Estimated by a model fitted to DFT

| Formula | Space group | Case | Method | Remark | Transition level above valence band (+6/+5) [eV] |
|---|---|---|---|---|---|
| o-HfO2 | #29 | pair made of substitutional Fe on the Hf site and substitutional Se on the O site | ML-estimated DFT-HSE06 | shallow levels aren't counted | 0.59 |